Crystal, Functional, Remark, Result
glassy Ta0.63Si0.22Ca0.15Ox, ML-HSE06 hybrid DFT, a learned potential made the glass, estimated gap with tail states 4.84 eV
a-Zr0.9Sc0.1O1.95/4H-SiC, ML-r2SCAN with hybrid band edges, a learned potential made the glass; this method failed a lab check, electron barrier 0.32 eV